Formula & Symmetry & Case & Theory & Result \\
\hline
LaAg & Cmcm & (150) surface & ML-r2SCAN & work function 2.91 eV \\
Ca₃Y₂Cu₂PtO₁₀ & P-1 & - & ML-r²SCAN+U & predicted band gap 1.76 eV \\